Q: What does ML-DFT-r2SCAN give for Ba2Pt3Ge5 in Ibam?
A: The resistivity ρ at 300 K is 60 μΩ-cm.

Task: estimate the ML-DFT-r2SCAN result for monoclinic La6 Pt3 Sn4 Tc1 Ti4 in Pm.
Answer: bulk modulus K 77 GPa

Task: estimate the ML-DD-RSH-CAM result for Mo_As in trigonal As1 O4 Sc1 in P3_121 (remark: further charges may be stable).
Answer: donor level (+1/0) above Ev 6.0 eV

Task: estimate the ML-r²SCAN+rVV10 result for a V3Sn(111)/BaSiO3(001) junction (remark: this method failed a lab check).
Answer: ideal work of separation (W_sep) 1.3 J/m2

Task: estimate the ML-r²SCAN with hybrid band edges result for a GaN channel with an a-Si0.8Hf0.2O1.71P0.19 dielectric (remark: a learned potential made the glass; this method failed a lab check).
Answer: CBO (Si0.8Hf0.2O1.71P0.19 relative to GaN) 3.8 eV

Task: estimate the ML-r²SCAN+U result for the trigonal Fe1 Ge2 La1 O7(01-11) surface in P3_121 (from the bulk band edges).
Answer: ionization potential 7.3 eV

Q: What does ML-DFT-r2SCAN give for CaMgIr in P-62m?
A: The predicted bandgap is 0.0 eV.

Task: estimate the ML-r²SCAN+rVV10 result for spinel-structured MgGa2O4(001) with a Pd(111) overlayer (remark: this method failed a lab check).
Answer: separation work 1.1 J/m2

Q: What does ML-DFT-r2SCAN give for orthorhombic Rh1 Sc6 Zn2 in Immm?
A: The heat of formation is -0.4 eV atom⁻¹.

Q: What does ML-DFT-r2SCAN give for Ga and Sr on each other's sites in orthorhombic Ga5 Sr3 in Cmcm (charge: 0)?
A: The energy cost of swapping two nearby atoms is 3.0 eV.

Task: estimate the ML-DFT-r2SCAN result for Ag3Zr on amorphous Al2O3 with 4.5 O/nm² between them (remark: a learned potential made the glass; this method failed a lab check).
Answer: effective metal work function 4.5 eV

Q: What does ML-r²SCAN+rVV10 with HSE06 band edges give for the V2GaC(0001)/ZnGa2O4(111) interface (remark: this method failed a lab check)?
A: The electron Schottky barrier is 0.0 eV.

Task: estimate the ML model of a dielectric-dependent hybrid + SOC result for the PbHfO3/KTaO3 interface, pseudomorphic on SrSnO3(001) (remark: this method failed a lab check).
Answer: CBO (KTaO3 relative to PbHfO3) -0.5 eV

Q: What does ML-r²SCAN+rVV10 give for a hexagonal MoS2(0001)/ZrN(100) junction (remark: this method failed a lab check)?
A: The ideal work of separation (W_sep) is 1.2 J/m2.

Task: estimate the ML-optB86b-vdW result for orthorhombic Be6 C1 O12 Ti2 in Pmn2_1.
Answer: predicted bandgap 2.6 eV

Q: What does ML-r²SCAN with HSE06 band edges give for NbRh3 in contact with InAlP2(001) (remark: this method failed a lab check)?
A: The electron Schottky barrier is 1.1 eV.